Estimated by a model fitted to DFT

When a film of cubic FeNi3(110) on orthorhombic Sr3GeO(100) is calculated with ML-estimated r2SCAN+rVV10 (remark: this method failed a lab check: work of separation), the separation work is 1.57 J m-2.

We ran ML-estimated r2SCAN+rVV10 on a film of tetragonal TiAl3(001) on tetragonal Cu2ZnGeS4(001) (remark: this method failed a lab check: work of separation) and found that its separation work is 2.15 J m-2.